Estimates, from a fitted model

Columns: ML-estimated volume per atom [Å^3]; ML-estimated heat of formation [eV/atom]
NaU$_2$O$_4$F$_5$ is 15.31 -3.34
CaPo is 34.6 -1.58
Th$_2$Mn$_7$ is 17.30 -0.12
ThTe$_2$H$_{12}$ is 14.29 -0.06
Ba$_4$Pb$_3$PaS$_{12}$ is 27.6 -1.43
Cs₁.₂Rb₀.₈UCl₆ is 32.9 -2.27
Th5Ta4 is 25.8 -0.03
PaCuAs7Se7Cl is 26.0 -0.42
UCu$_4$ is 14.78 -0.02
UAl$_2$Ge$_2$ (space group I4/mmm, #139) is 20.0 -0.39
V13Np is 14.72 -0.03
Th$_2$Sb$_{17}$ is 29.7 -0.30
Cu3U2As4O19 is 13.76 -1.85
Li4U0.75S0.25O5 is 10.37 -2.60
UCd is 24.3 0.01
NpSbTe is 28.2 -1.02